crystal & symmetry & system & theory & remark & result \\
\hline
a-SiO$_2$/a-HfO$_2$ interface with Li–Mg oxide interlayer (cation ratio 50:50) & - & - & ML-r²SCAN & a learned potential made the glass; this method failed a lab check; the HfO2 is largely crystalline & ΔVt -0.658 V \\
K0.5Na0.5TaO3/Na0.5Ag0.5SbO3 on Ba0.5Pb0.5TiO3(001) & - & - & an ML model of a dielectric-dependent hybrid with spin–orbit coupling & this method failed a lab check & conduction band lineup (second layer measured from the first layer) -1.81 eV \\
monoclinic Ti$_{23}$RhO$_{48}$ & #8 & - & ML-r2SCAN+U and HSE06 & - & ion-clamped dielectric constant 5.30 \\
P-6m2 GaSe(0001) on I-4 BPO4(100) & - & - & ML-r2SCAN+rVV10 & this method failed a lab check & work of separation 0.13 J m-2 \\
LuCrFeSi2 & P4/nmm & (102) surface & ML-r²SCAN & - & surface energy γ 1.80 J m-2 \\
orthorhombic Sr$_{10}$Cu$_2$B$_{10}$Pt$_3$ & #63 & - & ML-r²SCAN & - & formation enthalpy -0.41 eV atom⁻¹ \\
bilayer B2S2O9 & - & - & ML-r2SCAN+rVV10 & this method failed a lab check & work of separation 0.239 J m-2 \\
zirconium in tantalum at 800 K & - & - & ML-r²SCAN & - & ΔG$_{seg}$ (bulk → GB) -0.52 eV \\